Values estimated by a neural network for materials that may not exist

Crystal	Space group	Theory	Interband contribution to ε2 at 1 eV
hexagonal Nd2Ti5P6Pd6	P63/mmc, #194	ML-DFT (r2SCAN)	30.3
rhombohedral In3Cu2Ni6Pd3Ru3	R3m, #160	ML-DFT (r2SCAN)	55.1
beta-Mn-type Mo3Re2C	-	ML-DFT (r2SCAN)	64
monoclinic Ba2Ir2Cu intermetallic	C2/c, #15	ML-DFT (r2SCAN)	18.9
tetragonal CeFe2Sn2 intermetallic	I4/mmm, #139	ML-DFT (r2SCAN)	30.8
trigonal Sc2Rh12Si7 (scandium rhodium silicide)	P-3, #147	ML-DFT (r2SCAN)	43.1
hexagonal Ti6MnGa2 intermetallic	P-62m, #189	ML-DFT (r2SCAN)	35.4
TiMo3B4	Amm2	ML-DFT (r2SCAN)	40.1
hexagonal Ta4InN2P	P-6m2, #187	ML-DFT (r2SCAN)	35.0
tetragonal LaZr3Al4 intermetallic	P4/mmm, #123	ML-DFT (r2SCAN)	35.7
tetragonal V3WRe intermetallic	I4mm, #107	ML-DFT (r2SCAN)	39.6
Nb3NaC	Cmcm	ML-DFT (r2SCAN)	36.6
orthorhombic Tc5Si3 (technetium silicide)	Pbam, #55	ML-DFT (r2SCAN)	44.1
orthorhombic Ta3Nb2Be intermetallic	Cmmm, #65	ML-DFT (r2SCAN)	43.1
triclinic Ca2Sn3PbF4 (calcium tin lead fluoride)	P-1, #2	ML-DFT (r2SCAN)	8.7
CoCuSi4	C2/m	ML-DFT (r2SCAN)	21.8
AgRh4As	Cmmm	ML-DFT (r2SCAN)	53.4
tetragonal Sr2Ag4Al3Bi intermetallic	P-4m2, #115	ML-DFT (r2SCAN)	31.5
orthorhombic SrPt5Cu2 intermetallic	Immm, #71	ML-DFT (r2SCAN)	41.6
La2Pd3ZnSn4	P-4m2	ML-DFT (r2SCAN)	19.2
monoclinic Sc6Mn2Fe2Co3Pt5	Pc, #7	ML-DFT (r2SCAN)	36.2
monoclinic Hf2Zr2Pd2In5 intermetallic	P2/m, #10	ML-DFT (r2SCAN)	33.8
Ag2Co4Te9	P-3m1	ML-DFT (r2SCAN)	23.2
tetragonal ScTiAl2 intermetallic	P4/mmm, #123	ML-DFT (r2SCAN)	28.9